Machine-learning estimates, not calculations

Formula  Case  Theory  Result
4H-SiC  complex of aluminum replacing a carbon atom and lutetium in place of one carbon atom  ML-HSE06  energy gain upon Al_C(-1) + Lu_C(+1) → Al_C–Lu_C(0) 1.39 eV
monoclinic HfO2  complex of a single Cu interstitial and the P-on-Hf substitution at nearest-neighbour separation  ML-HSE06  fixed-charge binding energy for P_Hf(+1) + Cu_i(+2) → P_Hf–Cu_i(+3) 0.49 eV